# A fitted model's guesses for real and hypothetical materials (not simulated directly)

When the ZnSe(001)–TiNi₂Ga interface is calculated with ML-r2SCAN with HSE06 band edges (remark: this method failed a lab check), the electron barrier is 0.94 eV.